Predictions of a model fitted to DFT for materials that may not exist (not simulated directly).

Task: estimate the ML-r²SCAN result for an isolated Au solute atom in Al [P6<sub>3</sub>/mmc].
Answer: heat of solution from its element -0.35 eV